At the ML-r²SCAN+rVV10 level, amorphous ZrO$_{2}$-ZnO (molar ratio 85:15) (remark: a learned potential made the glass) shows a formation energy of -3.45 eV/atom.